Q: What does an ML model of the study of adsorption in HSE06 (starting from r²SCAN's structures) give for a (001) slab of Cr2InNa3S6 (C2/m)?
A: The HSE06 ΔE_ads(O) is 1.65 eV.

Q: What does ML-r²SCAN+rVV10 with HSE06 band edges give for a rhombohedral Bi2GeTe4(0001)/tetragonal PtS(112) junction?
A: The VBO (film − the substrate) is -0.01 eV.

Task: estimate the ML-r²SCAN+rVV10 result for a (010) slab of ZnGe2F6 (P-1) (from the bulk band edges).
Answer: ionization potential (IP) 7.10 eV

Task: estimate the ML model of a dielectric-dependent hybrid with spin–orbit coupling result for β-Al1.5In0.5O3/β-Al1.25Ga0.75O3 on β-Al1.5Ga0.5O3(001) (remark: this method failed a lab check).
Answer: CBO (second layer − the first layer) 0.48 eV

Q: What does ML-r²SCAN with HSE06's shift give for silicon aluminum oxynitride glass (Al/(Si+Al) = 0.27, N/(N+O) = 0.15) (remark: a learned potential made the glass; this method failed a lab check)?
A: The estimated Eg (Tauc) is 6.03 eV.

Task: estimate the ML-r²SCAN+rVV10 result for Fm-3m Rh(110) on Cmcm Sr2Ta2O7(010) (remark: this method failed a lab check).
Answer: ideal work of separation 1.35 J m-2

Q: What does ML-HSE06 with spin–orbit coupling give for In0.125Ga0.875As/Al0.6875Ga0.3125As0.125P0.875 on AlAs0.6875P0.3125(001) (remark: this method failed a lab check)?
A: The CBO (second layer − the first layer) is -0.02 eV.

Q: What does ML-r²SCAN with HSE06 band edges give for Co(Zn) in wurtz-kesterite ZnAg2SiS4 (remark: further charges may be stable)?
A: The (+/0) charge transition level above the VBM is 0.22 eV.